Task: estimate the ML-r²SCAN result for monoclinic Ce$_{2}$LaLi$_{3}$Te$_{6}$ (#12).
Answer: ΔE$_{f}$ -1.59 eV atom⁻¹